Rough figures, taken from calculations and perturbed at random.

With the approximate r2SCAN with HSE06 band edges functional, the p-type Schottky barrier height for crystalline W3Ta on amorphous HfO2 (remark: a learned potential made the glass; doubtful) works out to about 4.07 eV.
The approximate r2SCAN+rVV10 with HSE06 band edges functional places the p-type Schottky barrier height for a CrB4(001) (Pnnm)/CdSe(110) (F-43m) stack (remark: this method failed a lab check: a barrier's change between two metals on one substrate) at 1.26 eV.
The approximate r2SCAN+rVV10 with HSE06 band edges value of the p-type Schottky barrier height for a TaN(11-20) (P-6m2)/MgSiN2(010) (Pna2_1) stack (remark: this method failed a lab check: a barrier's change between two metals on one substrate) is about 1.9 eV.
Approximate r2SCAN with HSE06 band edges predicts the p-type Schottky barrier height for crystalline NbAlN2 on amorphous Al2O3 with 2 O/nm² between them (remark: a learned potential made the glass; doubtful) to be about 4.94 eV.
The approximate r2SCAN+rVV10 with HSE06 band edges data give the p-type Schottky barrier height for a ScAs(100) (Fm-3m)/Sb2S3(100) (Pnma) stack (remark: this method failed a lab check: a barrier's change between two metals on one substrate) as about 1.58 eV.
The approximate r2SCAN+rVV10 with HSE06 band edges number for the p-type Schottky barrier height of a Ta2N(0001) (P-31m)/CuBSe2(103) (I-42d) stack (remark: this method failed a lab check: a barrier's change between two metals on one substrate) is 1.00 eV.
Checked the approximate r2SCAN+rVV10 with HSE06 band edges p-type Schottky barrier height for I41/amd WB(001) on R-3c Al2O3(01-12) (remark: this method failed a lab check: a barrier's change between two metals on one substrate) and got 5.09 eV.
For reference, the approximate r2SCAN+rVV10 with HSE06 band edges p-type Schottky barrier height for P4/mmm BaNb7O9(001) on I41/amd NbBO4(110) (remark: this method failed a lab check: a barrier's change between two metals on one substrate) is about 3.74 eV.
The approximate r2SCAN with HSE06 band edges result for the p-type Schottky barrier height of the interface between Hf and Si(001) is 1.1 eV.
The approximate r2SCAN with HSE06 band edges prediction for the p-type Schottky barrier height of the interface between WSi2 and diamond(001) (remark: this method failed its lab check) is 0.88 eV.
In the approximate r2SCAN with HSE06 band edges description of a Pt3Sr/amorphous SiO2 gate stack (remark: a learned potential made the glass; doubtful), the p-type Schottky barrier height is about 6.46 eV.
Applied to I4/mcm Zr2Ni(110) on P21/m TiS3(10-1) (remark: this method failed a lab check: a barrier's change between two metals on one substrate), approximate r2SCAN+rVV10 with HSE06 band edges gives the p-type Schottky barrier height as about 1.4 eV.
Note that the approximate r2SCAN with HSE06 band edges p-type Schottky barrier height for the interface between CuSe2 and Ge(110) (remark: this method failed its lab check) is 0.4 eV.
If you need the p-type Schottky barrier height for a Mo3Ti/amorphous Al2O3 gate stack (remark: a learned potential made the glass; doubtful), approximate r2SCAN with HSE06 band edges gives about 4.52 eV.
The approximate r2SCAN with HSE06 band edges prediction for the p-type Schottky barrier height of YPt2 on Si(110) (remark: this method failed its lab check) is about 1.2 eV.
The p-type Schottky barrier height that approximate r2SCAN+rVV10 with HSE06 band edges assigns to a CuMnAs(100) (P4/nmm)/SiB3(110) (Imma) stack (remark: this method failed a lab check: a barrier's change between two metals on one substrate) is 0.7 eV.
Method: approximate r2SCAN with HSE06 band edges; property: p-type Schottky barrier height; structure: the interface between Nb and CdSe(10-10) (remark: this method failed a lab check: a barrier's change between two contacts on one III–V crystal; this method failed a lab check: a barrier's change between two nitrides or other such compounds on Si or Ge); value: about 0.97 eV.
